# Output of a DFT surrogate for known or invented materials

[ML-r²SCAN+rVV10] BeCdS₂ (100) surface (Pmn2₁, no. 31), from the bulk band edges: electron affinity = 3.6 eV
[ML-DFT-HSE06] BaZrO₃ (BZO) (P4̄, no. 81), (110) face, from the bulk band edges: electron affinity = 1.7 eV
[ML-DFT-HSE06] SrBiS₂Br (112) surface (P4/nmm, no. 129), from the bulk band edges: electron affinity = 3.8 eV
[ML-DFT-HSE06] Sr₂ON₂ (001) surface (I4₁/amd, no. 141), from the bulk band edges: electron affinity = 1.3 eV
[ML-DFT-r2SCAN] RbNaTe₅ (010) surface (Cm, no. 8), from the bulk band edges: electron affinity = 3.8 eV
[ML-DFT-HSE06] Mg₃Al₆Si₂GeAs₁₂ (010) surface (P2₁/c, no. 14), from the bulk band edges: electron affinity = 3.7 eV
[ML-DFT-HSE06] KIO₃ (potassium iodate) (Pna2₁, no. 33), (100) face, from the bulk band edges: electron affinity = 1.8 eV
[ML-r²SCAN+rVV10] Mg5TeSe4 (I-4m2), (001) surface, from the bulk band edges: electron affinity = 3.8 eV
[ML-DFT-HSE06] ordered Tl₂Te₀.₅Se₀.₅ (100) surface (P2₁/m, no. 11), from the bulk band edges: electron affinity = 3.3 eV
[ML-DFT-HSE06] BaCoF₄ (221̄) surface (Cc, no. 9), from the bulk band edges: electron affinity = 1.6 eV
[ML-DFT-HSE06] NaAuF5 (P-1), (010) surface, from the bulk band edges: electron affinity = 6.6 eV
[ML-DFT-HSE06] Bi₃AuO₆ (101̄) surface (P2/m, no. 10), from the bulk band edges: electron affinity = 3.6 eV
[ML-r²SCAN+rVV10] Cd3SeS2 (Fdd2), (132) surface, from the bulk band edges: electron affinity = 4.8 eV
[ML-DFT-HSE06] Sc₂(MoO₄)₃ (0001) surface (R3̄, no. 148), from the bulk band edges: electron affinity = 5.1 eV
[ML-DFT-HSE06] RaHgTi2O6 (C2/c), (190) surface, from the bulk band edges: electron affinity = 2.7 eV
[ML-DFT-HSE06] Zr₃SnO₈ (112) surface (Immm, no. 71), from the bulk band edges: electron affinity = 3.6 eV
[ML-DFT-HSE06] ZnCN₂ (zinc cyanamide) (R3̄m, no. 166), (112̄0) face, from the bulk band edges: electron affinity = 2.4 eV
[ML-DFT-r2SCAN] KVSb₂Se₇ (110) surface (C2, no. 5), from the bulk band edges: electron affinity = 4.6 eV
[ML-DFT-r2SCAN] NaAgPuS₃ (111̄) surface (P2₁/m, no. 11), from the bulk band edges: electron affinity = 4.9 eV
[ML-DFT-r2SCAN] ZnAl₂SiN₄ (101) surface (I4̄2m, no. 121), from the bulk band edges: electron affinity = 2.4 eV
[ML-DFT-HSE06] ordered GaAs₀.₇₅P₀.₂₅ (100) surface (P4̄3m, no. 215), from the bulk band edges: electron affinity = 3.4 eV
[ML-r²SCAN+rVV10] Na2Cd3Cl8 (R-3m), (10-11) surface, from the bulk band edges: electron affinity = 3.6 eV
[ML-r²SCAN+rVV10] CuCrSnS₄ (011) surface (Imma, no. 74), from the bulk band edges: electron affinity = 4.7 eV
[ML-DFT-r2SCAN] AgVWO₆ (101̄) surface (P2₁, no. 4), from the bulk band edges: electron affinity = 5.7 eV
[ML-DFT-HSE06] Ca₃V₆Fe₃BO₂₄ (010) surface (P1̄, no. 2), from the bulk band edges: electron affinity = 4.5 eV
[ML-DFT-HSE06] LaCo(CN)₆ (0001) surface (P6₃/mmc, no. 194), from the bulk band edges: electron affinity = 2.0 eV
[ML-DFT-r2SCAN] RbScCr₂O₈ (100) surface (C2/m, no. 12), from the bulk band edges: electron affinity = 5.6 eV
[ML-r²SCAN+rVV10] Ba₂O(SO₄) (C2/m, no. 12), (101) face, from the bulk band edges: electron affinity = 1.3 eV
[ML-r²SCAN+rVV10] SrSn2Se5 (Pccn), (010) surface, from the bulk band edges: electron affinity = 4.3 eV
[ML-r²SCAN+U] HfTiCl6 (R-3m), (01-12) surface, from the bulk band edges: electron affinity = 3.8 eV
[ML-DFT-HSE06] NiO (nickel(II) oxide) (C2/m, no. 12), (401̄) face, from the bulk band edges: electron affinity = 1.7 eV
[ML-DFT-r2SCAN] MgAgSeF (100) surface (P4/nmm, no. 129), from the bulk band edges: electron affinity = 4.0 eV